# ML estimates for real and hypothetical materials (not calculations)

Q: What does ML-HSE06+SOC give for Si0.4375Ge0.5Sn0.0625/GaAs0.5625P0.4375 on Si0.25Ge0.75(001) (remark: this method failed a lab check)?
A: The barrier height for electrons going from Si0.4375Ge0.5Sn0.0625 to GaAs0.5625P0.4375 is 0.28 eV.

Q: What does ML-r2SCAN+rVV10 give for single-layer GeSe in contact with Pt(111)?
A: The unrelaxed work of separation W_sep is 2.17 J m-2.

Task: estimate the ML-DFT-r2SCAN result for Hf12O23 (P1) (remark: without LO-TO splitting).
Answer: highest-frequency Γ mode without LO–TO splitting 772 cm-1

Q: What does ML-r2SCAN+rVV10 give for amorphous boron magnesium silicon oxide (Mg/(B+Mg+Si) = 0.27, Si/(B+Mg+Si) = 0.13) (remark: a learned potential made the glass)?
A: The per-atom formation energy is -2.70 eV per atom.

Q: What does ML-DFT-r2SCAN give for Al4BaS7 (No. 31)?
A: The high-frequency dielectric constant ε∞ is 4.48.

Q: What does ML-DFT-r2SCAN give for AsPd2PtWAu (No. 121)?
A: The plasma frequency ωp is 3.45 eV.

Q: What does ML-r2SCAN+rVV10 give for CdZn8As2Se4S2 (P-4)?
A: The estimated VBM–CBM gap is 1.41 eV.

Q: What does ML-r2SCAN with HSE06 band edges give for Cr3Ga on top of AlGaSb2(110) (remark: this method failed a lab check)?
A: The n-SBH is 0.39 eV.

Task: estimate the ML-r2SCAN+rVV10 result for ZrTeSe (2L) (remark: this method failed a lab check).
Answer: W_sep 0.295 J m-2

Q: What does ML-r2SCAN+rVV10 give for single-layer SnSe in contact with W(110)?
A: The unrelaxed work of separation W_sep is 3.78 J m-2.

Q: What does ML-r2SCAN+rVV10 give for a-Se-Te-Ge (32 at.% Te and 15 at.% Ge, balance Se) (remark: a learned potential made the glass)?
A: The per-atom formation energy is -0.03 eV per atom.

Q: What does ML-HSE06+SOC give for the GaAs/Al0.0625Ga0.9375As0.75Sb0.25 heterojunction, coherently strained to (001)-oriented GaAs (remark: this method failed a lab check)?
A: The barrier height for electrons going from GaAs to Al0.0625Ga0.9375As0.75Sb0.25 is 0.08 eV.

Q: What does ML-r2SCAN+rVV10 with HSE06 band edges give for Fddd RuAl2(001) on P3221 SiO2(10-10), fit 4?
A: The barrier height for holes going from RuAl2 to SiO2 is 4.84 eV.

Q: What does ML-DFT-r2SCAN give for Co13Si3Ge4Ru12Pt6 (No. 115)?
A: The enthalpy of formation is -0.16 eV per atom.

Task: estimate the ML-DFT-r2SCAN result for RbLi17Nb18O36 (Pm).
Answer: enthalpy of formation -2.51 eV per atom

Task: estimate the ML-DD-RSH-CAM result for a substitutional sodium impurity at the strontium site in orthorhombic GaScSr2O5 (remark: further charges may be stable).
Answer: trap level Et − Ev (−/0) 1.52 eV

Q: What does ML-DFT-r2SCAN give for TiMg2Si6 (No. 191)?
A: The plasma frequency ωp is 5.74 eV.

Q: What does ML-DFT-r2SCAN give for the (100) surface of hydrogen chloride (No. 225)?
A: The valence band maximum below the vacuum level is 8.16 eV.

Task: estimate the ML-r2SCAN with hybrid band edges result for an In2AsP channel with an amorphous In2O3 dielectric (remark: a learned potential made the glass; this method failed a lab check).
Answer: electron tunneling barrier -0.47 eV

Q: What does ML-r2SCAN+U+rVV10 give for HfSO3 (R-3)?
A: The enthalpy of formation is -2.57 eV per atom.

Q: What does ML-DFT-r2SCAN give for the (11-20) surface of NiLa2Te (No. 166)?
A: The work function φ is 2.91 eV.

Task: estimate the ML-r2SCAN+rVV10 result for Si14H20MnN10O8 (No. 2).
Answer: estimated VBM–CBM gap 2.89 eV

Task: estimate the ML-DFT-HSE06 result for AlTi2 (No. 227).
Answer: estimated VBM–CBM gap 0.00 eV

Q: What does ML-DFT-r2SCAN give for SrCu4Pt8 (I4/mmm)?
A: The plasma frequency ωp is 3.62 eV.

Task: estimate the ML model of the study of a defect (r2SCAN, against HSE06's band edges) result for interstitial La in CaZrO3 (Pnma) (remark: further charges may be stable).
Answer: ΔHf of the defect at EF = E_VBM + Eg/2 in its most favorable growth limit 1.92 eV

Task: estimate the ML-DFT-r2SCAN result for Ru6ThTm5 (No. 164) (remark: 4f levels left out).
Answer: estimated VBM–CBM gap 0.00 eV

Q: What does ML-DFT-HSE06 give for V4TaMg5O12 (No. 123)?
A: The estimated VBM–CBM gap is 0.94 eV.

Q: What does ML-DFT-r2SCAN give for the (001) surface of NbZrAs (No. 62)?
A: The work function φ is 3.98 eV.

Task: estimate the ML-r2SCAN+rVV10 with HSE06 band edges result for Fd-3m LuIr2(111) on R3m MoS2(0001) (remark: this method failed a lab check).
Answer: n-SBH 0.52 eV

Task: estimate the ML-DFT-r2SCAN result for Fe12Ti2La3Ge21 (No. 152).
Answer: shear modulus μ 69 GPa

Task: estimate the ML-r2SCAN+rVV10 result for Cs6CoSe4 (P42/mnm) (remark: without LO-TO splitting).
Answer: highest-frequency Γ mode without LO–TO splitting 198 cm-1

Task: estimate the ML-r2SCAN with HSE06's shift result for a-As-Nb-Te (29 at.% Nb and 22 at.% Te, balance As) (remark: a learned potential made the glass; this method failed a lab check).
Answer: estimated Tauc optical gap 1.46 eV